Estimates, from a fitted model

Columns: ML-estimated energy of formation [eV atom⁻¹]; ML-estimated average volume per atom [Å³]; ML-estimated bulk modulus [GPa]; ML-estimated thermal conductivity [W/(m K)]
CeAl4C4 | -0.40 12.5 154 8.6
Er4Cu6O9 | -2.33 13.7 123 2.90
Mg4Nb2Ho4Ge4O23 | -2.95 12.2 128 1.80
Nd2O4Sr | -3.53 15.9 108 1.92
Cs6LiLa2Cl13 | -2.46 35 17.1 0.51
K3ScZn2Si4O13 | -2.90 13.9 71 2.02
PdAg2O3 | -0.30 12.7 100 2.75
Ba2Sb2O7 | -2.40 14.7 131 2.98
CrZn | -0.05 13.9 110 26.6
CoH | 0.01 6.5 196 36.9
Tb3O2 | -2.49 18.0 106 8.1
Ni3PPdRh3 | -0.27 12.4 215 24.7
NiH2 | 0.01 5.8 144 40.3
RbBrF4 | -1.68 18.9 14.8 0.71
F6Rb2Zn (Fm-3m) | -2.33 16.3 26.8 1.58
Cs4Na2Sm2BeCl14 | -2.39 30 20.6 0.497
Br2O | -0.01 25 11.0 1.73
I5S2Sb5Te3 | -0.25 33 20.2 0.68
TaH5 | 0.09 7.3 57 18.7
B2Rh | -0.26 8.9 260 49.4
MgAl2F | -1.28 15.5 73 32.6
EuCd4 | -0.28 25 43.2 24.3
SnPd7 | -0.28 15.3 179 34.7
Ca2EuH7 | -0.60 12.3 42.2 4.01
Sr3Dy4O9 | -3.59 15.7 117 1.97
KZnN | -0.19 17.2 59 6.7
TaIn | -0.01 19.9 139 20.0
TbSCl | -2.48 24 55 1.51
GaLi3O13Si5 | -2.94 12.0 68 3.07
YLi2 | 0.01 26 22.4 24.0
La3AlSi6SbAs11 | -0.57 23 61 2.11
Na3PrY2O6 | -3.05 14.3 88 3.18